{"formula": "Gd2O2(CN2)", "sg": "P-3m1, trigonal", "case": "T = 300 K", "xc": "ML-DFT (r2SCAN)", "κL (isotopically pure) [W/(m·K)]": 8.4}
{"formula": "Mn3BeTe4", "sg": "I4/m, tetragonal", "xc": "ML-r2SCAN+rVV10", "isotropic average of the lattice thermal conductivity tensor at 300 K without isotopic disorder (phonon Boltzmann equation, r2SCAN meta-GGA) [W/(m·K)]": 2.67}
{"formula": "SrZnB2O5", "sg": "C2, monoclinic", "xc": "ML-DFT (r2SCAN)", "isotropic average of the lattice thermal conductivity tensor at 300 K without isotopic disorder (phonon Boltzmann equation, r2SCAN meta-GGA) [W/(m·K)]": 3.07}
{"formula": "TbHoAsPO8", "sg": "P-1, triclinic", "case": "T = 300 K", "xc": "ML-DFT (r2SCAN)", "κL (isotopically pure) [W/(m·K)]": 3.4}
{"formula": "Sr2CaBe3Cd3Sb6", "sg": "P1, triclinic", "case": "temperature: 300", "xc": "ML-DFT (r2SCAN)", "isotropic average of the lattice thermal conductivity tensor at 300 K without isotopic disorder (phonon Boltzmann equation, r2SCAN meta-GGA) [W/(m·K)]": 1.49}
{"formula": "Sr23CuW7ReO48", "sg": "P1, triclinic", "case": "temperature: 300", "xc": "ML-DFT (r2SCAN)", "isotropic average of the lattice thermal conductivity tensor at 300 K without isotopic disorder (phonon Boltzmann equation, r2SCAN meta-GGA) [W/(m·K)]": 1.28}
{"formula": "K16Y12ScTl3O32", "sg": "P4/mmm", "case": "at 300 K", "xc": "ML-DFT (r2SCAN)", "κL (isotopically pure) [W/(m·K)]": 3.15}
{"formula": "LiRa3Zr5Ta3O21", "sg": "Cmc21, orthorhombic", "xc": "ML-DFT (r2SCAN)", "isotropic average of the lattice thermal conductivity tensor at 300 K without isotopic disorder (phonon Boltzmann equation, r2SCAN meta-GGA) [W/(m·K)]": 1.84}
{"formula": "Ba2BiAlS5", "sg": "Cmc21", "case": "at 300 K", "xc": "ML-DFT (r2SCAN)", "κL (isotopically pure) [W/(m·K)]": 1.51}
{"formula": "RbMg4Bi3", "sg": "P63/m, hexagonal", "case": "temperature: 300", "xc": "ML-DFT (r2SCAN)", "isotropic average of the lattice thermal conductivity tensor at 300 K without isotopic disorder (phonon Boltzmann equation, r2SCAN meta-GGA) [W/(m·K)]": 0.90}
{"formula": "NdHfSbO6", "sg": "P312, trigonal", "xc": "ML-DFT (r2SCAN)", "isotropic average of the lattice thermal conductivity tensor at 300 K without isotopic disorder (phonon Boltzmann equation, r2SCAN meta-GGA) [W/(m·K)]": 7.2}
{"formula": "ordered ZnS0.8Se0.2", "sg": "I-4, tetragonal", "case": "temperature: 300", "xc": "ML-DFT (r2SCAN)", "isotropic average of the lattice thermal conductivity tensor at 300 K without isotopic disorder (phonon Boltzmann equation, r2SCAN meta-GGA) [W/(m·K)]": 23.2}
{"formula": "CdAl2Te4", "sg": "I-42m", "case": "at 300 K", "xc": "ML-r2SCAN+rVV10", "κL (isotopically pure) [W/(m·K)]": 4.9}
{"formula": "AcSeF", "sg": "Pnma", "case": "at 300 K", "xc": "ML-DFT (r2SCAN)", "κL (isotopically pure) [W/(m·K)]": 2.96}
{"formula": "Sm4B6O15", "sg": "C2/c", "xc": "ML-DFT (r2SCAN)", "isotropic average of the lattice thermal conductivity tensor at 300 K without isotopic disorder (phonon Boltzmann equation, r2SCAN meta-GGA) [W/(m·K)]": 3.8}
{"formula": "Nb6V2GeW6O40", "sg": "C2/m, monoclinic", "xc": "ML-DFT (r2SCAN)", "isotropic average of the lattice thermal conductivity tensor at 300 K without isotopic disorder (phonon Boltzmann equation, r2SCAN meta-GGA) [W/(m·K)]": 3.6}
{"formula": "Pb4HfSn2TeSe13", "sg": "P21", "case": "temperature: 300", "xc": "ML-DFT (r2SCAN)", "isotropic average of the lattice thermal conductivity tensor at 300 K without isotopic disorder (phonon Boltzmann equation, r2SCAN meta-GGA) [W/(m·K)]": 0.42}
{"formula": "HgInPSe", "sg": "R3m, rhombohedral", "case": "T = 300 K", "xc": "ML-r2SCAN+rVV10", "κL (isotopically pure) [W/(m·K)]": 1.76}
{"formula": "WI2Cl2", "sg": "Immm, orthorhombic", "xc": "ML-r2SCAN+rVV10", "isotropic average of the lattice thermal conductivity tensor at 300 K without isotopic disorder (phonon Boltzmann equation, r2SCAN meta-GGA) [W/(m·K)]": 2.04}
{"formula": "MgSb2Se4", "sg": "R-3m, rhombohedral", "case": "T = 300 K", "xc": "ML-r2SCAN+rVV10", "κL (isotopically pure) [W/(m·K)]": 1.85}
{"formula": "C13H17N3O4", "sg": "P-1, triclinic", "case": "T = 300 K", "xc": "ML-r2SCAN+U", "κL (isotopically pure) [W/(m·K)]": 1.51}
{"formula": "NaC2N3", "sg": "Cmc21", "case": "at 300 K", "xc": "ML-DFT (r2SCAN)", "κL (isotopically pure) [W/(m·K)]": 3.8}
{"formula": "Rb2Ni6Ag3P5Se24", "sg": "P21/c, monoclinic", "case": "T = 300 K", "xc": "ML-DFT (r2SCAN)", "κL (isotopically pure) [W/(m·K)]": 0.42}
{"formula": "Li2PbSiSe4", "sg": "Cm, monoclinic", "case": "T = 300 K", "xc": "ML-DFT (r2SCAN)", "κL (isotopically pure) [W/(m·K)]": 0.65}